SrPtAlCa2 in I-4m2 / ML-r²SCAN / plasma frequency 3.58 eV
Zn3BeTe4 in I-42m, iron substituting for zinc / ML-r2SCAN+rVV10 with HSE06 band edges (remark: further charges may be stable) / transition level above valence band (0/-1) 1.68 eV
La3Ni2Al7 in R-3m / ML-r²SCAN / formation energy -0.53 eV per atom
Li3EuAl6 (10-11) surface in P6_3/mmc / ML-r2SCAN+rVV10 / work function 3.49 eV